Estimates for ideal, clean interfaces

trigonal HfTe<sub>2</sub>(0001)/cubic Ge(100) / ML-estimated r2SCAN+rVV10 (remark: this method failed a lab check: work of separation) / interfacial work of separation 0.46 J/m²
Fd-3m YRh2(110) on F-43m ErAuSn(110) / ML-estimated r2SCAN+rVV10 (remark: this method failed a lab check: work of separation) / interfacial work of separation 3.12 J/m²
orthorhombic SrSn(001)/orthorhombic MgSiN<sub>2</sub>(120) / ML-estimated r2SCAN+rVV10 (remark: this method failed a lab check: work of separation) / interfacial work of separation 1.36 J/m²
cubic Ir(110)/tetragonal Mn<sub>3</sub>Ga(001) / ML-estimated r2SCAN+rVV10 / interfacial work of separation 5.17 J/m²